Machine-learning estimates, not calculations

Calculations on Pnma PdSi(011) on P63mc InN(10-10) with ML-predicted r²SCAN+rVV10 (remark: this method failed a lab check: work of separation) yield a separation work of 2.87 J/m^2. With ML-predicted r²SCAN+rVV10, we obtain for MgO(100) (Fm-3m) on AlInAs2(001) (P-4m2) [zincblende (100)] a separation work of 0.64 J/m^2.